| formula | space group | functional | result |
|---|---|---|---|
| RbTlAu2Se2 | Amm2 | ML-hybrid DFT (HSE06) | predicted band gap 1.77 eV |
| triclinic Li2BiSbPtO7 | P-1, no. 2 | ML-DFT (r2SCAN) | κL (avg., isotopically pure, 300 K, r2SCAN-BTE) 4.0 W m⁻¹ K⁻¹ |
| (01-11)-oriented trigonal Sc4Cu7Ti surface | P-3m1, no. 164 | ML-DFT (r2SCAN) | E_vac − EF 3.35 eV |
| hexagonal CaAgAs | P63/mmc, no. 194 | ML-hybrid DFT (HSE06) | electronic dielectric constant 12.7 |